| Compound | Space group | System | Theory | Remark | Result |
|---|---|---|---|---|---|
| Hg27S26I | F-43m | (311) surface | ML-r2SCAN meta-GGA | - | surface energy 0.29 J/m2 |
| Au(100)–single-layer MoTe2 interface | - | - | ML-r²SCAN+rVV10 with HSE06 band edges | this method failed a lab check | Ec − EF at the interface 0.65 eV |
| Ta3Ti2Co9Pd6S20 | P21 | - | ML-r2SCAN meta-GGA | - | hole effective mass mh* 5.2 m0 |
| hexagonal In3W4N6(11-21) surface | P-6m2, no. 187 | - | ML-r2SCAN meta-GGA | - | WF 4.22 eV |
| trigonal ScIr4C4(10-12) surface | P-3m1, no. 164 | - | ML-r2SCAN meta-GGA | - | WF 4.73 eV |
| ZnTiO3(10−14)–Pt3Sn(111) interface | - | - | ML-r²SCAN+rVV10 | this method failed a lab check | separation work 1.04 J/m2 |
| rhombohedral Pb3MoO6 | R3, no. 146 | - | ML-HSE06 hybrid DFT | without LO-TO splitting | highest optical phonon frequency at Γ 807 cm⁻¹ |
| monoclinic Y2Si2Se7(21-1) surface | P2_1/c, no. 14 | from the bulk band edges | ML-r2SCAN meta-GGA | - | valence band maximum below the vacuum level 6.21 eV |